formula  symmetry  case  functional  remark  result
La$_{2}$Mo$_{4}$O$_{15}$  P$\bar{1}$, #2  -  ML-r2SCAN  -  hole mass 13.5 m_e
V  P6/mmm  dilute Ru solute  ML-r2SCAN  -  heat of solution from its element -0.98 eV
half-Heusler ThNiSn  -  -  ML-r2SCAN  -  electronic permittivity by r2SCAN 25.8
SrPa$_{2}$O$_{6}$  Immm, #71  -  ML-r2SCAN  -  mean electron effective mass 3.4 electron masses
Ca$_{2}$B$_{4}$MoS$_{10}$  Pnma, #62  -  ML-r2SCAN and r2SCAN+rVV10  -  static dielectric constant 10.5
CrV3N4  P-6m2  (11-20) surface  ML-r2SCAN  -  adsorption energy of H by r2SCAN -1.05 eV
melt-quenched amorphous Sn$_{16}$Ge$_{29}$Te$_{28}$Se$_{27}$ (at.%)  -  -  ML-r2SCAN with HSE06's shift  a learned potential made the glass; this method failed a lab check  estimated Tauc gap 0.63 eV
In0.5625Ga0.4375As/In0.5Al0.375Ga0.125As0.75Sb0.25 on InP(001)  -  -  ML-HSE06+SOC  this method failed a lab check  hole barrier from the first layer into the second -0.14 eV